Values estimated by a neural network for materials that may not exist (not first-principles results)

Calculations on a missing Cu atom in NaCuSe2 (Pnnm, no. 58) (in the growth regime where the defect forms most readily) with ML-r2SCAN with HSE06 band edges (remark: further charges may be stable) yield a formation energy with Fermi level in mid gap of 0.94 eV.
With ML-DFT-r2SCAN, we obtain for a ZrSi2/ZnO(000-1) Schottky junction an interface energy of -2.94 J/m².
Calculations on the Ag(001)/sinoite-structured Si2N2O(010) interface with ML-r2SCAN+rVV10 with HSE06 band edges yield an electron barrier of 4.24 eV.
With ML-DFT-r2SCAN, we obtain for amorphous SiO2/HfO2 with a mixed-oxide dipole layer (75% Rb, 25% Ta) (remark: a learned potential made the glass; this method failed a lab check; the HfO2 is largely crystalline) a threshold shift of -1.589 V.
Calculations on LiHTeO3 (P-1, no. 2) with ML-DFT-r2SCAN yield an electronic permittivity of 3.28.
With ML-DFT-r2SCAN, we obtain for LaCaNi4Cu2 (P-6m2) a bulk modulus of 95 GPa.
Calculations on Al19.9Si10.4Ba9.6O60.2 glass with ML-DFT-r2SCAN (remark: a learned potential made the glass) yield a static dielectric constant of 8.6.
Calculations on AlMnNi (Imma, no. 74) with ML-DFT-r2SCAN yield a plasma frequency of 4.06 eV.